amorphous Nb63Sb37 by ML-r2SCAN+rVV10 (remark: a learned potential made the glass) -> elastic modulus (E) 97 GPa
AuAl2(111) contact to 1L-WSe2 by ML-r2SCAN+rVV10 -> unrelaxed work of adhesion 0.49 J m⁻²
B6Se in Cmcm, #63 by ML-r²SCAN -> estimated VBM–CBM gap 2.67 eV
amorphous Ge0.57Al0.43O1.785 by ML-r2SCAN+rVV10 (remark: a learned potential made the glass) -> dens. 3.79 g/cm3
C24H30N8O6S2 in P-1, interstitial O by ML-r2SCAN with HSE06 band edges (remark: further charges may be stable) -> (-/0) level relative to the valence band maximum 2.39 eV
BaSr2Ir in Cm, (100) surface by ML-r2SCAN+rVV10 -> electron work function 2.57 eV
CuAg5F8 (20-1) in Cm, #8, from the bulk band edges by ML-r2SCAN+U -> ionisation energy 6.69 eV
CaAu2Zn3 in P6/mmm, (10-11) surface by ML-r²SCAN -> electron work function 4.00 eV
amorphous La0.42Si0.35Ta0.23O1.905 by ML-r²SCAN (remark: a learned potential made the glass) -> per-atom formation energy -3.31 eV per atom
Ag(001)/K-terminated KMgF3(001) (cubic perovskite structure) by ML-r2SCAN+rVV10 (remark: this method failed a lab check) -> work of separation (WoS) 0.30 J m⁻²
AgSeO4 in P-1 by ML-r²SCAN -> estimated VBM–CBM gap 0.69 eV
amorphous S41Si24Te35 by ML-r2SCAN+rVV10 (remark: a learned potential made the glass) -> dens. 3.35 g/cm3
Ga9Pd2Yb3 in Immm, #71 by ML-r²SCAN -> enthalpy of formation -0.65 eV per atom
Ga in I4/mmm, #139, single arsenic impurity atom by ML-r²SCAN -> enthalpy of dissolution of the solute from its elemental form 0.48 eV
Pd2Tl3Se2ClO3 in F222, #22, temperature: 300 K by ML-r2SCAN+rVV10 -> isotope-pure lattice thermal conductivity (LTC) 0.61 W/(m·K)
amorphous Sn0.64Al0.36O1.82 by ML-r2SCAN+rVV10 (remark: a learned potential made the glass) -> elastic modulus (E) 145 GPa
Ca4Bi2SbPt in R3, #146 by ML-r2SCAN+rVV10 -> plasma frequency ωp 2.10 eV
Pd7Se4(100) (P2_12_12) on TbN(100) (Fm-3m) by ML-r2SCAN+rVV10 with HSE06 band edges (remark: this method failed a lab check; 4f levels left out) -> electron barrier height 0.19 eV
Y4C3O (101) in C2/m, #12 by ML-r²SCAN -> electron work function 2.63 eV
amorphous Y72Al28 oxide by ML-r²SCAN (remark: a learned potential made the glass) -> per-atom formation energy -3.47 eV per atom
Th8C7 in Fm-3m, neutral C vacancy, C-rich by ML-r²SCAN -> formation energy E_f 0.85 eV
NbN(10-10) (P-6m2) on AlSb(110) (F-43m) by ML-r2SCAN+rVV10 with HSE06 band edges (remark: this method failed a lab check) -> electron barrier height 0.93 eV
BiNiAs in P1, #1 by ML-r2SCAN+rVV10 -> estimated VBM–CBM gap 0.00 eV
Y2CoS2O14Re2 in P-1, #2 by ML-r2SCAN+U -> incompressibility 88 GPa
CoSi2(110) (Fm-3m) on Ca2GeO4(010) (Pnma) by ML-r2SCAN+rVV10 with HSE06 band edges (remark: this method failed a lab check) -> electron barrier height 1.32 eV
Mo4AlLi2Rb3O16 in I-42d, #122 by ML-r2SCAN+U -> enthalpy of formation -2.31 eV per atom
Ba3Mg2WO9 in Cm by ML-HSE06 -> estimated VBM–CBM gap 3.12 eV
ScVO4 in Cmcm, interstitial H by ML-r2SCAN with HSE06 band edges (remark: further charges may be stable) -> (0/+) level relative to the valence band maximum 3.36 eV
Sn5Ag7Sr in Imm2, #44 by ML-r²SCAN -> enthalpy of formation -0.08 eV per atom
amorphous HfMgOxNy (Hf:Mg = 92:8, O:N = 50:50) by ML-r2SCAN+rVV10 (remark: a learned potential made the glass) -> energy of formation ΔEf -2.65 eV per atom
Ru4Mn2Y3 in P-1, #2 by ML-r²SCAN -> plasma frequency ωp 2.60 eV
Cd0.625Hg0.375S–InP heterointerface on Hg0.375Cd0.625S(001) by ML-HSE06 + spin-orbit coupling (remark: this method failed a lab check) -> conduction band offset ΔEc (positive if lower in the first layer) 0.59 eV